Estimates, from a fitted model

For each compound: ML-estimated lowest direct gap [eV]; ML-estimated bandgap [eV]; ML-estimated electronic permittivity; ML-estimated volume per atom [Å³]; ML-estimated formation enthalpy [eV per atom]
Ba0.88Sr0.12TiO3 [Pm-3m, cubic]: 3.54 3.22 5.5 12.69 -3.45
Cs3Ho1.92Dy0.08Br9: 5.09 5.20 3.09 36.4 -2.22
Sn21H14Br16O20: 3.14 2.98 4.77 19.79 -1.11
BaHoAgS3 [Pnma, orthorhombic]: 2.71 2.55 5.8 24.2 -1.87
Al2Tl2SeS3: 2.25 2.54 6.2 24.8 -0.97
In3IrSi3 [Cm, monoclinic]: 0.94 0.58 18.2 19.78 -0.23
GeS0.57Te0.43: 1.04 0.91 14.6 23.7 -0.26
Ir0.91Te0.08Se1.92: 0.88 0.84 16.0 19.68 -0.40
Sn0.1Ge0.9Te: 0.33 0.62 37.5 27.7 -0.22
AlSeP3Br5NO: 3.22 2.86 4.04 27.9 -0.78
CuDySe3Tl: 1.56 1.29 8.4 24.7 -1.10
NiNd2S4: 1.27 1.34 8.6 20.4 -1.80
Gd4Ti5Mn4O20: 2.55 2.22 4.95 11.86 -3.19
PbAl6Te10: 1.79 1.69 7.4 32.2 -0.61
Cs2RbLaCl6: 6.62 6.59 2.47 38.8 -2.45
GdAl0.06N0.94: 1.24 1.32 10.3 15.50 -1.71